Surrogate-model predictions for real and hypothetical materials (not simulated directly)

Within ML-r²SCAN+rVV10, Sr2H2BrCl (#129) is found to have a highest LO phonon frequency at Γ of 1102 cm^-1.
Ba3YGa12B4Mo4 (Pmma) was studied in ML-r2SCAN, where its bulk resistivity times mean free path along the axis where the product is largest equals 94 ×10⁻¹⁶ Ω m².
Cd5TeS4 (#119) was studied in ML-r²SCAN+rVV10 and r²SCAN, where its strongest infrared line wavenumber equals 224 cm^-1.
Within ML-r2SCAN, ZrGe4O10 (#2) is found to have a specific isochoric heat capacity cv at T = 298 K of 0.485 J/g·K.